Rough figures, taken from calculations and perturbed at random.

The approximate HSE result for the impurity segregation energy (interface minus bulk In0.25Ga0.75N) of Ga- or In-site Mn at the In0.25Ga0.75N-on-GaN(0001) interface (impurity sheet density 2.85×10¹⁴ cm⁻²) (remark: a nearly equal site gives another shift) is about 0.0 eV.
Based on approximate HSE, the E(impurity at interface) − E(impurity in bulk Si) for interstitial Cu at the Si0.5Ge0.5/Si(110) interface (impurity sheet density 1.19×10¹⁴ cm⁻²) (remark: the alloy is an ordered stand-in) is estimated at about 0.0 eV.
The predicted E(impurity at interface) − E(impurity in bulk Si) for interstitial Cu at the Si0.5Ge0.5/Si(111) interface (impurity sheet density 1.95×10¹⁴ cm⁻²) (remark: another sort of site lies lower; the alloy is an ordered stand-in), using approximate r²SCAN, is about 0.0 eV.
If approximate r²SCAN is used for interstitial Cu at the In0.25Ga0.75As/GaAs(001) interface (impurity sheet density 1.56×10¹⁴ cm⁻²), the resulting impurity segregation energy (interface minus bulk In0.25Ga0.75As) is about 0.1 eV.
Going by approximate r²SCAN, the E(impurity at interface) − E(impurity in bulk Si) for S substituting for Ge or Si at the Ge/Si(110) heterointerface (impurity sheet density 0.8×10¹⁴ cm⁻²) should be about -0.15 eV.
Entry for lead replacing germanium or silicon at the interface between the Ge layer and the Si0.25Ge0.75(001) substrate (impurity sheet density 0.79×10¹⁴ cm⁻²) (remark: the alloy is an ordered stand-in): approximate r²SCAN impurity segregation energy (interface minus bulk Si0.25Ge0.75) = -0.03 eV.
At the approximate r²SCAN level, the E(impurity at interface) − E(impurity in bulk Si) for substitutional Be on the Si site at the GaP/Si(001) interface (impurity sheet density 1.69×10¹⁴ cm⁻²) is about -1.0 eV.
